According to ML-PBEsol, Mn3Au5 (Cmmm) has a magnetic moment per atom of 0.001 μB per atom.

According to ML-r²SCAN shifted to the HSE06 gap, CaGa<sub>2</sub>F<sub>8</sub> (I422) has a long-wavelength refractive-index anisotropy of 0.0106.

At the ML-r2SCAN level, La<sub>2</sub>ZnBi (Amm2) shows an optical absorption per unit volume of a small spherical particle in water between 700 and 1350 nm of 6.35 μm²/μm³.

According to ML-r2SCAN, Mg<sub>8</sub>Rh<sub>2</sub>Pt (Cmmm) has a R<sub>min</sub> at the reflectivity dip of 51.6 %.

At the ML-r²SCAN+U and HSE06 level, Ra<sub>2</sub>Sr<sub>3</sub>Bi<sub>4</sub>MoO<sub>14</sub> (P3) shows a largest shear piezoelectric strain coefficient of 29.9 pC/N.

At the ML-r²SCAN+rVV10 level, Cs2SrZn2Se4 (C2/m) shows a predicted minimum direct band gap with spin-orbit coupling of 2.15 eV.

At the ML-r²SCAN+rVV10 shifted to the HSE06 gap level, LiNa<sub>2</sub>AsSe<sub>4</sub> (I-42m) shows an α<sub>dir</sub>(589 nm) of 0.0 per μm.

At the ML-HSE06 level, InCdOF3 (Pmn21) shows a predicted band-gap energy (incl. SOC) of 3.13 eV.